Rough figures, taken from calculations and perturbed at random.

Going by approximate r²SCAN, the partition energy ΔE_part (in Ge relative to in Si) for the Ge/Si(001) heterostructure with an interfacial Ge or Si atom replaced by Sb (1.69 x 10^14 cm^-2) should be about 0.17 eV.
Approximate HSE06 binding energy of the complex (positive = bound) for neutral pair from neutral constituents for the H_i–H_i center in antiferrodistortive STO (remark: sensitive to the host's soft mode; the perfect host can distort, which the reference lacks): -0.40 eV.
If you need the valence band offset Ev(bottom layer) − Ev(top layer) for HfSe3/HfS3 bilayer (remark: this method failed a lab check: barrier for holes), approximate r2SCAN+rVV10 with HSE06 band edges gives -0.5 eV.
Result for the Mn–vacancy pair moving on the Ti sublattice in hcp titanium, approximate r²SCAN level, upper limit on E_mig for 3D diffusion: about 1.0 eV.
In the approximate r²SCAN description of Zn migration by the vacancy mechanism in Sc2O3 (Ia-3, bixbyite, on Sc's site, paired with a vacancy of Sc, charge -4) (remark: The guest and the vacancy have formal charges of one sign, so they may repel, and be kept together only by the definition), the maximum E_saddle among steps that move the dopant is about 1.33 eV.
Property: E_rel (lowest found at r = 4.52 Å, q = +1, zero at the nearest pair); system: Bi on Si's site next to Ge on Si's site in diamond cubic Si (Fd-3m); approximate r²SCAN value: 0.00 eV.
With exchange and correlation described by approximate r²SCAN, the ΔE for impurity transfer (bulk Si → bulk Si0.5Ge0.5) for Tl incorporated on Ge or Si sites at the boundary between the Si0.5Ge0.5 layer and the underlying Si(110) (1.19 x 10^14 cm^-2) (remark: the alloy is an ordered stand-in) is about -0.22 eV.
When B diffusing interstitially in bixbyite yttria (q = +3) is treated with approximate HSE06, the 3D migration barrier is 2.28 eV.
For reference, the approximate r2SCAN (VASP, on a learned potential's structure, cutoff ev: 450, mesh ang: 32) energy of segregation per defect for a Σ5(310) GB in copper (second configuration) containing interstitial carbon at site 2 and substitutional sulfur at the compressed site is -0.51 eV.
Question: For GaSe/MoSSe bilayer (remark: this method failed a lab check: barrier for holes), what is the valence band offset Ev(bottom layer) − Ev(top layer) in approximate r2SCAN+rVV10 with HSE06 band edges? Answer: 0.88 eV.
Q: What is the approximate r²SCAN upper limit on E_mig for 3D diffusion for As diffusing interstitially in zircon-type ZrSiO4 (q = -1)? A: about 1.4 eV.
Method: approximate r2SCAN+rVV10; property: ideal work of separation; structure: GeS(001) (Pnma) with an InSe(0001) (P-6m2) overlayer; value: about 0.4 J m⁻².
The entry for Mg on Al's site next to N on O's site in α-Al2O3 (R-3c) records the approximate PBE0 (0/-) CTL above the VBM as about 1.71 eV.
With exchange and correlation described by approximate HSE06, the relative energy when substituting for N in the first In0.25Ga0.75N atomic layer (main interface site = 0) for S in place of N at the interface of In0.25Ga0.75N on GaN(0001) (2.85×10¹⁴ per cm²) is 0.1 eV.
If approximate HSE06+SOC is used for the AlP–AlAs heterointerface grown on AlP(001), the resulting valence band offset Ev(first layer) − Ev(second layer) is -0.87 eV.
The table lists the approximate HSE06 binding energy of the complex (positive = bound) for neutral pair from neutral constituents for F on O's site next to a vacancy of In in bixbyite In2O3 (Ia-3) as about 1.52 eV.
